Approximate values from a learned model (not first-principles results):

ML-r2SCAN predicts that tetragonal intermetallic NiCu₈ (I4/mmm, No. 139) has a K_0 of 171 GPa.